A fitted model's guesses for known or invented materials

ML-r2SCAN predicts that rhombohedral C5Ca2Hf3 (space group R-3m, #166) has a bulk resistivity at room temperature of 34.1 uOhm cm.